Within ML-r2SCAN+rVV10 shifted to the HSE06 gap, ZnPtSeO6 [P-31c] is found to have an estimated absorption threshold measured from the band-gap energy of 0.337 eV.
triclinic MgCrOCl5 [P1, #1] was studied in ML-r2SCAN+U shifted to the HSE06 gap, where its estimated absorption threshold measured from the band-gap energy equals 0.063 eV.
orthorhombic Na2NiVF7 [Imma, #74] was studied in ML-r2SCAN+U shifted to the HSE06 gap, where its estimated absorption threshold measured from the band-gap energy equals 1.414 eV.
triclinic Cu2Ag6AsP3S12 [P1, #1] was studied in ML-r2SCAN+rVV10 shifted to the HSE06 gap, where its estimated absorption threshold measured from the band-gap energy equals 0.159 eV.
Within ML-r2SCAN+rVV10 shifted to the HSE06 gap, orthorhombic ScInTe3 [Pnma, #62] is found to have an estimated absorption threshold measured from the band-gap energy of 0.257 eV.
Within ML-r2SCAN+rVV10 shifted to the HSE06 gap, C13H8CaN7S [P21/m] is found to have an estimated absorption threshold measured from the band-gap energy of 0.078 eV.
Within ML-r2SCAN shifted to the HSE06 gap, tetragonal LiPaN2 [I41/amd, #141] is found to have an estimated absorption threshold measured from the band-gap energy of 0.379 eV.
tetragonal Cs2AlICl6 [I4/mmm, #139] was studied in ML-r2SCAN+rVV10 shifted to the HSE06 gap, where its estimated absorption threshold measured from the band-gap energy equals 0.298 eV.